ML-r²SCAN+rVV10 gives Zn2SiAs2Se in I4132, no. 214 a modulus of elasticity in shear of 39.2 GPa.

ML-HSE06 gives CsHf3V3O13 in Cm an optical permittivity ε_opt of 3.69.

ML-r²SCAN+U predicts that Na2FeF5 in C2/c, no. 15 has a predicted electronic band gap of 3.71 eV.

ML-r²SCANh predicts that Cs2SiAs2 in Ibam, no. 72 has an optical permittivity ε_opt of 5.26.